- TiO₂(110) (rutile structure)–Y(0001) interface: ML-r2SCAN+rVV10 interface spacing 1.09 Å
- cubic magnesium iridium boride (Mg₁₀Ir₁₉B₁₆) (space group I-43m): ML-DFT (r2SCAN) C11 319 GPa
- rhombohedral Ge1 Li2 O12 Te3 (space group R-3m): ML-DFT (r2SCAN) estimated smallest same-k valence-to-conduction gap with SOC 2.10 eV
- Fdd2 PtF4(110) on P-3m1 SnSe2(0001): ML-r2SCAN+rVV10 with HSE06 band edges CBM of PtF₄ relative to SnSe₂ 0.33 eV
- amorphous Si34H23N32Cr11 at 2.465 g/cm³: ML-r2SCAN with HSE06's shift (remark: a learned potential made the glass; this method failed a lab check) refractive index at a wavelength of 633 nm 2.346
- monoclinic scandium tantalum indium nitride (Sc₂Ta₄In₃N₃) (space group C2/c): ML-DFT (r2SCAN) density of states at the Fermi level with spin-orbit coupling 0.361 per eV per atom
- orthorhombic thorium nickel boride (Th₂NiB₁₀) (space group Pbam): ML-DFT (r2SCAN) unscreened Drude plasma energy 3.89 eV
- monoclinic sodium tin sulfide (Na₆Sn₂S₇) (space group C2/c): ML-DFT (r2SCAN) net magnetization 0.000 μB per atom
- triclinic Bi6 I2 O16 Ti1 (space group P1): ML-DFT (r2SCAN) infrared intensity sum 26866 km/mol
- tetragonal Hf-Sc-Nb-Al compound Hf₈Sc₈NbAl₇ (space group I4/mmm): ML-DFT (r2SCAN) absorption cross section per unit volume of a small sphere in water from 700 to 1350 nm 4.68 μm²/μm³
- orthorhombic yttrium vanadium boride (YVB₄) (space group Pbam): ML-DFT (r2SCAN) intensity reflection coefficient at 650 nm 47.4 %
- tetragonal Cd2 O8 P2 Zn1 (space group P4₂/m): ML-DFT (r2SCAN) electronic band gap at the r2SCAN level without SOC 3.37 eV
- tetragonal V-Re-Al compound V₅Re₄Al (space group P4/mmm): ML-DFT (r2SCAN) maximum spin moment within an atomic sphere 0.71 Bohr magnetons
- trigonal La2 N2 O2 Si1 (space group P-3m1), for T = 300 K: ML-DFT (r2SCAN) phonon thermal conductivity κph in grains of size 100 nm 2.99 W/m·K
- monoclinic As3 Li2 S7 Se1 Si5 W2 (space group P2₁/c): ML-r2SCAN+rVV10 calculated density 4.25 g/cm3
- tetragonal Zn-In-Ga-Rh compound Zn₁₃InGa₄Rh₆ (space group P4/mmm): ML-DFT (r2SCAN) lowest Drude plasma frequency 3.49 eV